Surrogate-model predictions

zircon-type ZrSiO4, nearest-neighbor pair of a N_O substitution and a Ge_Si substitution by ML-predicted HSE06 → pair binding energy at total charge -3 -0.84 eV